# Surrogate-model predictions for possibly hypothetical materials (not first-principles results)

formula & symmetry & theory & remark & result \\
\hline
orthorhombic Al6 Cu1 Ga2 & Immm, orthorhombic & ML-DFT (r2SCAN) & - & E_form -0.04 eV/atom \\
Pm-3m Sr3BiN(100) on P63mc BeO(11-20) & - & ML-r2SCAN+rVV10 & this method failed a lab check & W_sep 1.07 J m⁻² \\
monoclinic Ba1 La2 O7 W1 & P2_1/c, monoclinic & ML-DFT (r2SCAN) & - & effective mass of electrons 3.7 m_0 \\
TaPb on amorphous ZrO2 & - & ML-DFT (r2SCAN) & a learned potential made the glass & rigid work of separation 0.39 J m⁻² \\